Task: estimate the ML-r²SCAN result for tetragonal Sr$_2$AuAg$_3$Sn$_4$ [P$\bar{4}$m2, tetragonal].
Answer: longitudinal sound velocity v$_L$ 3.30 km/s

Task: estimate the ML-r2SCAN+SOC result for orthorhombic BaLaAuSe$_3$ [Cmcm, orthorhombic].
Answer: r2SCAN E$_g$ w/ SOC 1.69 eV